Estimates from a network trained on simulations for materials that may not exist (not first-principles results):

| Compound | Space group | System | Theory | Remark | Result |
|---|---|---|---|---|---|
| LiV2Pd6Rh16Bi6Si | Fm-3m | - | ML-r²SCAN | - | shear modulus 50 GPa |
| Mg2Er/Ge(111) stack | - | - | ML-r2SCAN with HSE06 band edges | this method failed a lab check; 4f levels left out | electron barrier 0.40 eV |
| Pbcn Mo2C(111) on I-4 Hg2GeSe4(001) | - | - | ML-r2SCAN+rVV10 | this method failed a lab check | work of separation 2.70 J/m² |
| SrCu4Ge2 | Cmmm | (010) surface | ML-r²SCAN | - | work function 1.85 eV |